ML-r²SCAN predicts that Sr22Nb10O47 (space group P1) has a bulk modulus B of 100 GPa.
ML-r²SCAN predicts that Pd2SnP (space group R-3m) has a bulk modulus B of 119 GPa.
ML-r²SCAN predicts that cubic MgZrF6 has a bulk modulus B of 83 GPa.
ML-r²SCAN gives Er14ScZn2Sn7Ru15 (space group Imm2) a bulk modulus B of 126 GPa.
ML-r²SCAN gives Zr2Cl (space group P-3m1) a bulk modulus B of 47.4 GPa.
ML-r²SCAN gives Ba3SrAg (space group Cm) a bulk modulus B of 11.2 GPa.
ML-r²SCAN+D4 gives C6H20N2O8P2 (space group P2_1/c) a bulk modulus B of 17.7 GPa.
ML-r²SCAN gives Nb6NiCu (space group Pm-3) a bulk modulus B of 184 GPa.
ML-r²SCAN+rVV10 predicts that LaSnBiSbS6 (space group P-1) has a bulk modulus B of 35.6 GPa.
ML-r²SCAN+rVV10 gives Ca4CdSe5 (space group R3m) a bulk modulus B of 37.2 GPa.
ML-r²SCAN gives HfTaAl4 (space group F-43m) a bulk modulus B of 146 GPa.
ML-r²SCAN+rVV10 gives Be4PoTe3 (space group I-42m) a bulk modulus B of 59 GPa.